Estimates, from a fitted model

For each compound: ML-estimated Debye temperature Θ_D [K]; ML-estimated highest optical phonon frequency [cm⁻¹]; ML-estimated linear thermal expansion coefficient [ppm/°C]; ML-estimated melting temperature [kelvin]
AuTiOsO6 | 315 864 8 1155
Sb1.93Sn0.07Pt | 277 202 10 1410
ZrIrP | 377 373 8 2340
P6/mmm LuNi3B2 | 477 630 10 1859
Nd3Pt4 | 194 176 12 1789
TmZnP2 | 331 349 11 1659
Li2SbFe | 280 379 22 1135
Sr2Mg0.02Zn0.98Sb2 | 227 195 16 1359